Machine-learning estimates, not calculations

With ML-r2SCAN+rVV10, we obtain for CuAu(101) on Al-ended LiAlO2(101) (γ-LiAlO2 structure) (remark: this method failed a lab check: a work of adhesion's change between two substrates) an ideal work of separation of 1.17 J/m2.